Estimates, from a fitted model

Columns: ML-estimated elastic stiffness c_44 [GPa]; ML-estimated Young modulus [GPa]
Ta0.43W0.57 (Im-3m): 105 281
K3HoZrO5: 34.1 101
MnFe2B2Ru: 138 296
Hf5Se8: 35.0 89
P0.1Pd0.9: 64 134
NaGaSe2: 16.2 36.8
Nb2Cd2Fe4O13: 61 167
DyNiAl: 58 102
MgCI3: 6.0 26.0
K2AgBi3Te2Cl8: 9.1 24.5
NbCV: 89 275
Bi0.08Sb1.92Te3: 25.7 47.5
Ca2.99Zn0.01Fe1.96Al0.04Ge3O12 (Ia-3d): 72 189
Fe2Ti1.82Sn0.18: 81 228
NiHg2Se2Ag2O2: 18.4 57
HfC0.8838N0.0982: 190 454
NiClH: 10.5 39.3
LiCl0.99F0.01: 24.9 52
Co3Ge: 48.1 182
Mg0.91Fe0.09O: 135 272
AlNiW: 109 263
Er2TeF4: 32.4 91
Ta5GeB2: 174 386
Ni0.7Pd0.3 (Fm-3m): 103 184
Cu0.96B0.04: 70 137
Ba4Mn4Si9: 38.4 91
Tm0.846Tb0.054Fe6Sn6: 52 155
Ba0.7Sr0.3MnO3: 41.8 148
YOs: 51 140
ScTi2: 38.5 95
AgI0.05Cl0.95: 6.2 20.4
CaCoGdO4: 78 181